Properties predicted by machine learning for materials that may not exist (not first-principles results)

Compound  Space group  System  Theory  Surface energy γ [J/m^2]
Sc2NiPd5B2  P4/mbm  (201) surface  ML-DFT (r2SCAN)  1.7
Mg4N5  Cmcm  (001)-oriented surface  ML-DFT (r2SCAN)  0.8